A fitted model's guesses for real and hypothetical materials (not simulated directly)

Q: What does ML-DFT-r2SCAN give for a Ca3Bi electrode on a-ZrO2 (remark: a learned potential made the glass)?
A: The unrelaxed interfacial separation energy per unit area is 3.1 J m⁻².

Q: What does ML-r²SCAN+rVV10 give for trigonal SnS2 (0001) on a trigonal CaMg2As2 (0001) substrate (remark: this method failed a lab check)?
A: The interfacial work of separation is 0.5 J m⁻².